These calculated values have been blurred a little, so none is exact

1. α-GaN, hydrogen–nitrogen defect pair (H_i–N_i): approximate HSE06 pair binding energy ((H_i–N_i)^{2+} from H_i^{1+} + N_i^{1+}, energy released on pairing) 0.06 eV